Surrogate-model predictions

Ru(0001) deposited on olivine-type BeAl2O4(100) was studied in ML-predicted r2SCAN+rVV10 (remark: this method failed a lab check: a work of adhesion's change between two substrates), where its ideal work of separation equals 1.7 J m⁻².